# Properties predicted by machine learning

We ran ML-r2SCAN+U on the (001) surface of HgNiO2 in C2/m and found that its valence band maximum below the vacuum level is 5.31 eV.
When the (101) surface of Sr2DyAsS5 in Pnnm (from the bulk band edges) is calculated with ML-r2SCAN+rVV10 (remark: 4f levels left out), the valence band maximum below the vacuum level is 4.99 eV.
When tetragonal Sr2MgMoO6 is calculated with ML-r²SCAN, the predicted Eg is 2.56 eV.
We ran ML-DD-r2SCANH with spin-orbit coupling on hexagonal Ca3AsSe2 in P-62m and found that its predicted Eg is 1.36 eV.
We ran ML-r2SCAN+rVV10 with HSE06 band edges on Fm-3m AgCl(110) on I-42d ZnCN2(110) and found that its Ev(AgCl) - Ev(ZnCN2) is 0.43 eV.
When tetragonal Mg3GeO5 (100) in I4/mcm (from the bulk band edges) is calculated with ML-r²SCAN, the valence band maximum below the vacuum level is 5.20 eV.
When the GaAs/Mg0.875Hg0.125S interface, strained to GaAs (001) is calculated with ML-HSE06 + spin-orbit coupling (remark: this method failed a lab check), the Ev(GaAs) - Ev(Hg0.125Mg0.875S) is 2.07 eV.
When rhombohedral Sr4Ag3Si20 (12-32) in R3c is calculated with ML-r²SCAN, the surface energy γ is 0.97 J m⁻².
We ran ML-r2SCAN+D4 on trigonal ScPt2C2 in P-3m1 and found that its E_form is -0.35 eV per atom.
We ran ML-r²SCAN on Sr2Mg2In3Rh2 in R3m and found that its plasma frequency is 3.95 eV.
When a hexagonal C(0001)/MgAs4(100) Schottky contact, coincidence cell 2 is calculated with ML-r2SCAN+rVV10 with HSE06 band edges (remark: this method failed a lab check), the n-type Schottky barrier is 0.99 eV.
When trigonal RbHgBr3 in P3_121 is calculated with ML-r2SCAN+rVV10, the predicted Eg is 1.85 eV.
When InGaO3(11-20) deposited on MoSe2(0001) is calculated with ML-r2SCAN+rVV10 with HSE06 band edges, the Ev(InGaO3) - Ev(MoSe2) is -1.44 eV.
We ran ML-r²SCAN on monoclinic NaLi5Cl6 (001) in C2/m and found that its surface energy γ is 0.24 J m⁻².
When amorphous MgSiAlOx (Mg:Si:Al = 48:31:21) is calculated with ML-r²SCAN (remark: a learned potential made the glass), the predicted energy gap including band tails is 4.10 eV.
We ran ML-r2SCAN+rVV10 on the NbN(110)–Pb(001) interface (remark: this method failed a lab check) and found that its W_sep is 1.61 J m⁻².
We ran ML-HSE06 on monoclinic CaV2O6 (010) in C2/m (from the bulk band edges) and found that its valence band maximum below the vacuum level is 8.34 eV.
We ran ML-HSE06 + spin-orbit coupling on the Ga0.3125In0.6875As/Al0.8125Ga0.1875As0.625Sb0.375 interface, strained to GaAs0.258Sb0.742 (001) (remark: this method failed a lab check) and found that its Ec(Al0.8125Ga0.1875As0.625Sb0.375) - Ec(In0.6875Ga0.3125As) is 1.01 eV.
When orthorhombic Sc2S3 (001) in Fddd (from the bulk band edges) is calculated with ML-HSE06, the valence band maximum below the vacuum level is 5.94 eV.
We ran ML-r2SCAN+rVV10 on amorphous In–Zr–Sb (40 at.% In, 8 at.% Zr and 52 at.% Sb) (remark: a learned potential made the glass) and found that its formation energy is -0.05 eV per atom.
We ran ML-HSE06 on triclinic BaGeO2 in P-1 and found that its predicted Eg is 1.89 eV.
When monoclinic PtCdAsTeSeS (10-1) in P2_1 is calculated with ML-r2SCAN+rVV10, the valence band maximum below the vacuum level is 5.16 eV.
We ran an ML model of the study of a defect (r2SCAN+rVV10, against HSE06's band edges) on the iron interstitial (Fe_i) in cubic ordered In0.875Ga0.125P in F-43m (remark: further charges may be stable) and found that its defect formation enthalpy at mid-gap EF under the growth conditions most favourable to the defect is 2.17 eV.
We ran an ML model of a dielectric-dependent hybrid + spin-orbit coupling on the SrTi0.25Sn0.75O3/Ca0.5Sr0.5ZrO3 interface, strained to SrSnO3 (001) (remark: this method failed a lab check) and found that its Ev(SrSn0.75Ti0.25O3) - Ev(Sr0.5Ca0.5ZrO3) is 0.14 eV.